# Neural-network predictions for materials that may not exist (not simulated directly)

ML-r²SCAN with HSE06 band edges run on SrNiO2 (strontium nickel oxide) (Cmcm), N_O, in the growth that favours it most (remark: further charges may be stable) finished: defect formation energy at mid-gap = 1.99 eV
ML-r²SCAN+rVV10 with HSE06 band edges run on R-3m MgCN2(11-20) on Fm-3m CaTe(100) finished: valence band offset Ev(film) − Ev(substrate) = -2.02 eV
ML-DFT-HSE06 run on Al11 N1 O15 (P1), C_N (remark: further charges may be stable) finished: (0/+) thermodynamic transition level above the valence band edge = 1.61 eV
ML-r²SCANh run on Ge1 Hf2 O13 Sn3 Ta2 (P-4m2) finished: high-frequency dielectric constant ε∞ = 5.33